According to ML-r²SCAN+U, with HSE06's ε∞, Cs₂BaPbF₆ (space group P3) has a static dielectric constant of 12.3.
At the ML-r²SCAN and HSE06 level, Ba₃Re₂O₁₀ (space group C2/m) shows a static dielectric constant of 22.7.
At the ML-r²SCAN and r²SCAN+rVV10 level, YZn3P3S7 (space group P1) shows a static dielectric constant of 10.3.
At the ML-r²SCAN+U and HSE06 level, Cs2Rb4Fe3Sb3F18 (space group P-1) shows a static dielectric constant of 9.0.
According to ML-DFT-r2SCAN, SrPr₂ZnO₅ (space group I4/mcm) has a static dielectric constant of 27.8.
At the ML-DFT-r2SCAN level, Tl₃InSb₂S₂Se₄ (space group C2/m) shows a static dielectric constant of 93.
At the ML-DFT-r2SCAN level, Nd₄O₄Te₃ (space group Amm2) shows a static dielectric constant of 25.7.
According to ML-DFT-r2SCAN, CaSc₂Hf₆O₁₆ (space group P1) has a static dielectric constant of 20.1.
At the ML-DFT-r2SCAN level, NdAlO3 (space group Pnma) shows a static dielectric constant of 19.6.
At the ML-r²SCAN and r²SCAN+rVV10 level, ordered KYMg₇Te₁.₅Se₇.₅ (space group P2₁/c) shows a static dielectric constant of 10.1.
At the ML-DFT-r2SCAN level, Ca2HfTiN4 (space group P4mm) shows a static dielectric constant of 32.0.
At the ML-DFT-r2SCAN level, RaGe₂F₆ (space group P6₃/mmc) shows a static dielectric constant of 10.4.
According to ML-DFT-r2SCAN, B₂HfO₅ (space group Cmcm) has a static dielectric constant of 8.7.
According to ML-DFT-r2SCAN, AgY(CO₃)₂ (space group C2/c) has a static dielectric constant of 9.0.
At the ML-r²SCAN and r²SCAN+rVV10 level, ordered MgTe₀.₈₇₅Se₀.₁₂₅ (space group R3m) shows a static dielectric constant of 7.2.
According to ML-r²SCAN+U and HSE06, SrCr₂ReO₆ (space group R3̄) has a static dielectric constant of 11.5.